Surrogate-model predictions for possibly hypothetical materials:

C₁₆H₁₆N₄O₃ (P1̄) / ML-r²SCAN+rVV10 / net moment 0.001 μB per atom
In₂Pd (I4/mmm) / ML-r²SCAN+rVV10 / net moment 0.000 μB per atom